{"formula": "Zn₅Te₄O(100)", "sg": "#44", "case": "from the bulk band edges", "xc": "ML-HSE06", "ionization energy [eV]": 5.45}
{"formula": "Mg2CdS3", "sg": "Fdd2", "case": "(100) surface, from the bulk band edges", "xc": "ML-r2SCAN", "ionization energy [eV]": 6.69}
{"formula": "BeAl₃GaHgTe₈(101)", "sg": "#122", "case": "from the bulk band edges", "xc": "ML-HSE06", "ionization energy [eV]": 5.87}
{"formula": "BaIn₂Te₂(101)", "sg": "#62", "case": "from the bulk band edges", "xc": "ML-r2SCAN+rVV10", "ionization energy [eV]": 4.01}
{"formula": "BaGe₂O₄(100)", "sg": "#62", "case": "from the bulk band edges", "xc": "ML-r2SCAN", "ionization energy [eV]": 4.71}
{"formula": "Sr₆Mn₅O₁₅(100)", "sg": "#119", "case": "from the bulk band edges", "xc": "ML-HSE06", "ionization energy [eV]": 5.56}
{"formula": "LiTbSi", "sg": "Pnma", "case": "(001) surface, from the bulk band edges", "xc": "ML-r2SCAN", "remark": "4f levels left out", "ionization energy [eV]": 2.83}
{"formula": "MgCdSe2", "sg": "Pmc21", "case": "(110) surface, from the bulk band edges", "xc": "ML-HSE06", "ionization energy [eV]": 6.64}
{"formula": "TlYMo₂O₈(10-12)", "sg": "#164", "case": "from the bulk band edges", "xc": "ML-HSE06", "ionization energy [eV]": 8.38}
{"formula": "Sr2TlN2F", "sg": "Pnma", "case": "(210) surface, from the bulk band edges", "xc": "ML-r2SCAN", "ionization energy [eV]": 3.48}
{"formula": "GdHfBe2GeN3O3", "sg": "I4mm", "case": "(107) surface, from the bulk band edges", "xc": "ML-HSE06", "ionization energy [eV]": 5.56}
{"formula": "Sr(OH)2", "sg": "Pnma", "case": "(101) surface, from the bulk band edges", "xc": "ML-HSE06", "ionization energy [eV]": 6.43}
{"formula": "SrCa₂F₆(10-10)", "sg": "#162", "case": "from the bulk band edges", "xc": "ML-r2SCAN", "ionization energy [eV]": 8.22}
{"formula": "Bi2ZnO4", "sg": "C2/m", "case": "(20-1) surface, from the bulk band edges", "xc": "ML-HSE06", "ionization energy [eV]": 5.98}
{"formula": "CsFeI₄(001)", "sg": "#62", "case": "from the bulk band edges", "xc": "ML-HSE06", "ionization energy [eV]": 6.65}
{"formula": "Lu₄As₂O₉(210)", "sg": "#1", "case": "from the bulk band edges", "xc": "ML-r2SCAN", "ionization energy [eV]": 5.56}